| crystal | space group | system | functional | swap energy ΔE_swap for two nearby atoms [eV] |
|---|---|---|---|---|
| FeRuPd2 | I4/mmm, no. 139 | (Fe_Ru + Ru_Fe) defect complex, charge: 0 | ML-DFT-r2SCAN | -0.12 |